Machine-learning estimates, not calculations

- cubic ScPt3(111) covered by rhombohedral antimony(0001): ML-predicted r2SCAN+rVV10 separation work 1.79 J/m²
- gallium(010)–C40-structured tantalum disilicide (0001) interface: ML-predicted r2SCAN+rVV10 (remark: this method has passed no lab check, and failed one on pairs that react) ideal work of separation (W_sep) 2.51 J/m²
- Cmcm CrB(111) on Pm-3m YAg(111): ML-predicted r2SCAN+rVV10 separation work 2.72 J/m²
- B2 TiRe(111) covered by tetragonal ditantalum silicide (101): ML-predicted r2SCAN+rVV10 separation work 5.49 J/m²
- orthorhombic indium(I) iodide (010) covered by orthorhombic diniobium carbide (100): ML-predicted r2SCAN+rVV10 (remark: this method failed a lab check: work of separation) separation work 2.11 J/m²
- cubic potassium tantalate (110) covered by β-Mn-type Mo3Al2C(110): ML-predicted r2SCAN+rVV10 (remark: this method failed a lab check: work of separation) separation work 1.82 J/m²
- C15 ZrW2(110) covered by orthorhombic Pd2B(101): ML-predicted r2SCAN+rVV10 separation work 4.55 J/m²
- orthorhombic platinum monogermanide (011) covered by hexagonal Ti2GaC(0001): ML-predicted r2SCAN+rVV10 separation work 3.78 J/m²
- AlB2-type yttrium disilicide (10-11) covered by tetragonal iron platinum (100): ML-predicted r2SCAN+rVV10 separation work 3.64 J/m²
- hexagonal indium nitride (11-20) covered by tetragonal Ba2ZrO4(001): ML-predicted r2SCAN+rVV10 separation work 1.72 J/m²
- trigonal zirconium ditelluride (0001) covered by cubic LuPd(110): ML-predicted r2SCAN+rVV10 separation work 1.56 J/m²
- orthorhombic SrCaSn(100) covered by cubic V3Sn(100): ML-predicted r2SCAN+rVV10 (remark: this method failed a lab check: work of separation) separation work 1.67 J/m²